Estimated by a model fitted to DFT

Within ML-predicted r²SCAN+rVV10, B2 NdZn(110) on top of monoclinic Pd<sub>7</sub>Se<sub>2</sub>(10-1) is found to have a work of interfacial separation of 3.18 J/m2.

B2 NdZn(111) on top of orthorhombic Cs<sub>2</sub>P<sub>3</sub>(111) was studied in ML-predicted r²SCAN+rVV10 (remark: this method failed a lab check: work of separation), where its work of interfacial separation equals 0.95 J/m2.